Neural-network predictions for materials that may not exist.

## thallium vanadium sulfide (Tl<sub>3</sub>VS<sub>4</sub>) (P-43m)
ML-r2SCAN+rVV10 and r2SCAN results
absolute value of the hydrostatic piezoelectric modulus d<sub>h</sub>: 0.2 pC/N

## Cd<sub>7</sub>InNi<sub>7</sub>BiO<sub>17</sub> (P1)
ML-r²SCAN results
absolute value of the hydrostatic piezoelectric modulus d<sub>h</sub>: 2.7 pC/N

## Ba<sub>2</sub>Si<sub>5</sub>N<sub>8</sub> (Cc)
ML-r²SCAN results
absolute value of the hydrostatic piezoelectric modulus d<sub>h</sub>: 0.5 pC/N

## Ba<sub>3</sub>B<sub>7</sub>O<sub>13</sub>Cl (F-43c)
ML-r2SCAN+U and HSE06 results
absolute value of the hydrostatic piezoelectric modulus d<sub>h</sub>: 0.2 pC/N

## RbDyGeSe<sub>4</sub> (P2<sub>1</sub>)
ML-r2SCAN+rVV10 and r2SCAN results
absolute value of the hydrostatic piezoelectric modulus d<sub>h</sub>: 1.9 pC/N

## K<sub>11</sub>Pt<sub>4</sub>(HSO<sub>3</sub>)<sub>4</sub>(SO<sub>3</sub>)<sub>4</sub>Br<sub>2</sub>Cl<sub>7</sub> (P1)
ML-r²SCAN results
absolute value of the hydrostatic piezoelectric modulus d<sub>h</sub>: 2.5 pC/N

## ordered Ta<sub>0.75</sub>Nb<sub>0.25</sub>GaO<sub>4</sub> (Cmc2<sub>1</sub>)
ML-r2SCAN+U and HSE06 results
absolute value of the hydrostatic piezoelectric modulus d<sub>h</sub>: 0.7 pC/N

## CaTi2S5 (Cmc21)
ML-r²SCAN results
absolute value of the hydrostatic piezoelectric modulus d<sub>h</sub>: 6.6 pC/N

## SrTa2As4 (Cc)
ML-r²SCAN results
absolute value of the hydrostatic piezoelectric modulus d<sub>h</sub>: 8.0 pC/N

## ScIn3S6 (P21)
ML-r²SCAN results
absolute value of the hydrostatic piezoelectric modulus d<sub>h</sub>: 2.7 pC/N

## B<sub>12</sub>NiO<sub>20</sub> (I222)
ML-r2SCAN+U and HSE06 results
absolute value of the hydrostatic piezoelectric modulus d<sub>h</sub>: 0.6 pC/N

## Dy<sub>2</sub>MgW<sub>7</sub>Se<sub>18</sub> (Cc)
ML-r2SCAN+rVV10 and r2SCAN results
absolute value of the hydrostatic piezoelectric modulus d<sub>h</sub>: 1.1 pC/N

## Ba2MgSbAs (Cmc21)
ML-r2SCAN+rVV10 and r2SCAN results
absolute value of the hydrostatic piezoelectric modulus d<sub>h</sub>: 2.0 pC/N

## Ba<sub>5</sub>TiIn<sub>2</sub>O<sub>10</sub> (P2)
ML-r²SCAN results
absolute value of the hydrostatic piezoelectric modulus d<sub>h</sub>: 1.6 pC/N

## GaPSe3Te (P1)
ML-r2SCAN+rVV10 and r2SCAN results
absolute value of the hydrostatic piezoelectric modulus d<sub>h</sub>: 2.2 pC/N

## ZnTlGaTeSe<sub>3</sub> (P1)
ML-r2SCAN+rVV10 and r2SCAN results
absolute value of the hydrostatic piezoelectric modulus d<sub>h</sub>: 1.9 pC/N

## Se<sub>2</sub>O (P1)
ML-r2SCAN+rVV10 and r2SCAN results
absolute value of the hydrostatic piezoelectric modulus d<sub>h</sub>: 21.1 pC/N

## P<sub>7</sub>S<sub>10</sub> (R32)
ML-r²SCAN results
absolute value of the hydrostatic piezoelectric modulus d<sub>h</sub>: 0.7 pC/N

## BaBe<sub>3</sub>Se<sub>4</sub> (P-43m)
ML-r²SCAN results
absolute value of the hydrostatic piezoelectric modulus d<sub>h</sub>: 0.1 pC/N

## ZnCoF<sub>4</sub> (Cc)
ML-PBEsol+U results
absolute value of the hydrostatic piezoelectric modulus d<sub>h</sub>: 0.7 pC/N

## Ca<sub>2</sub>ZnNiF<sub>8</sub> (P1)
ML-PBEsol+U results
absolute value of the hydrostatic piezoelectric modulus d<sub>h</sub>: 2.2 pC/N

## sodium zinc orthosilicate (Na<sub>2</sub>ZnSiO<sub>4</sub>) (Pmn2<sub>1</sub>)
ML-r²SCAN results
absolute value of the hydrostatic piezoelectric modulus d<sub>h</sub>: 1.0 pC/N

## Lu<sub>5</sub>Dy<sub>3</sub>O<sub>12</sub> (I2<sub>1</sub>2<sub>1</sub>2<sub>1</sub>)
ML-r²SCAN results
absolute value of the hydrostatic piezoelectric modulus d<sub>h</sub>: 0.0 pC/N

## HgMg<sub>2</sub>S<sub>3</sub> (Fdd2)
ML-r²SCAN results
absolute value of the hydrostatic piezoelectric modulus d<sub>h</sub>: 0.4 pC/N

## ZnInGaTeSe<sub>3</sub> (P1)
ML-r2SCAN+rVV10 and r2SCAN results
absolute value of the hydrostatic piezoelectric modulus d<sub>h</sub>: 0.6 pC/N

## Ba<sub>2</sub>ZnSi<sub>2</sub>O<sub>7</sub> (P-42<sub>1</sub>m)
ML-r2SCAN and HSE06 results
absolute value of the hydrostatic piezoelectric modulus d<sub>h</sub>: 0.0 pC/N

## Te<sub>22</sub>Mo<sub>6</sub>Ru<sub>2</sub>W<sub>3</sub> (R3)
ML-r²SCAN results
absolute value of the hydrostatic piezoelectric modulus d<sub>h</sub>: 0.8 pC/N

## Li<sub>7</sub>TaO<sub>6</sub> (R3)
ML-r²SCAN results
absolute value of the hydrostatic piezoelectric modulus d<sub>h</sub>: 0.6 pC/N

## Ag<sub>2</sub>HgSnS<sub>4</sub> (I-4)
ML-r²SCAN results
absolute value of the hydrostatic piezoelectric modulus d<sub>h</sub>: 0.0 pC/N

## Lu<sub>5</sub>Gd<sub>3</sub>O<sub>12</sub> (I2<sub>1</sub>2<sub>1</sub>2<sub>1</sub>)
ML-r²SCAN results
absolute value of the hydrostatic piezoelectric modulus d<sub>h</sub>: 0.0 pC/N

## K<sub>3</sub>SI (R3)
ML-r²SCAN results
absolute value of the hydrostatic piezoelectric modulus d<sub>h</sub>: 3.2 pC/N

## CuBN2 (I-42d)
ML-r²SCAN results
absolute value of the hydrostatic piezoelectric modulus d<sub>h</sub>: 0.0 pC/N